A fitted model's guesses for known or invented materials (not first-principles results).

When CoGa3/O-terminated diamond (111) is calculated with ML-r2SCAN with HSE06 band edges (remark: this method failed a lab check), the n-SBH is 4.04 eV.
When YAs/3C-SiC (001) is calculated with ML-r2SCAN with HSE06 band edges (remark: this method failed a lab check), the n-SBH is 0.55 eV.